Estimates, from a fitted model

Each compound, then its ML-estimated melting point [K]
BrCu₆NSe₅: 920
BaGa₂Se₆Si: 1200
Ba0.77Sr0.23F2: 1500
Al₃₇NdTc₃: 1200
C₂Co: 1600
SmFe6Ge6: 1400
DyH₆Li₃ (R-3): 1000
K3CeEr3Cl15: 910
Ce2Ir2O7: 1900
CeCl₁₅Cs₁₂I₆Ni₃: 830
Fe₅Si₄: 1500
Hf5Ru2.94In0.06: 2200
Y3Al5S12: 1500
BaLi₂S₄Si: 1500
C₉Ru₈Sc₂₆: 1800
Ca₀.₃₄Sr₀.₆₆F₂: 1600